ML-r2SCAN + SOC gives Y11Sb3O24 [P1] a conduction spin splitting of 0.0 meV. ML-r2SCAN + SOC gives O6 Se1 Sr3 [R-3, no. 148] a conduction spin splitting of 0.0 meV. ML-r2SCAN + SOC predicts that InCl3 [C2/m] has a conduction spin splitting of 0.0 meV. ML-r2SCAN + SOC predicts that Al4SnS4 [Pa-3] has a conduction spin splitting of 0.0 meV. ML-r2SCAN + SOC predicts that ordered Hg0.5Zn0.5S [P3m1, no. 156] has a conduction spin splitting of 0.0 meV. ML-r2SCAN + SOC gives C15H17N5S2 [P-1, no. 2] a conduction spin splitting of 0.0 meV. ML-r2SCAN + SOC gives Fr2 H6 Pt1 [Fm-3m, no. 225] a conduction spin splitting of 0.0 meV. ML-r2SCAN + SOC predicts that Cs2 H6 K3 Rb1 [C2/m, no. 12] has a conduction spin splitting of 0.0 meV. ML-r2SCAN + SOC predicts that ordered Mg0.5Zn0.5S [R3m, no. 160] has a conduction spin splitting of 0.0 meV. ML-r2SCAN + SOC gives MgP4Te5 [R-3] a conduction spin splitting of 0.0 meV. ML-r2SCAN + SOC predicts that In1 Sb1 Si1 [Imm2, no. 44] has a conduction spin splitting of 2.2 meV. ML-r2SCAN + SOC gives C5H3N3 [R-3m, no. 166] a conduction spin splitting of 0.0 meV. ML-r2SCAN + SOC predicts that C14H19Cl3O3 [Amm2, no. 38] has a conduction spin splitting of 0.0 meV. ML-r2SCAN + SOC predicts that O6 Ti1 W1 Zn1 [P-31c, no. 163] has a conduction spin splitting of 0.0 meV. ML-r2SCAN + SOC predicts that C15H15SiO4 [P-1, no. 2] has a conduction spin splitting of 0.0 meV. ML-r2SCAN + SOC gives Cs5 Ge1 H1 O5 [C2/m, no. 12] a conduction spin splitting of 0.0 meV.